Properties predicted by machine learning for real and hypothetical materials (not simulated directly):

## Cr4Rh4Ir5 (I4/m), (001) surface
ML-r²SCAN results
specific surface energy: 2.68 J m⁻²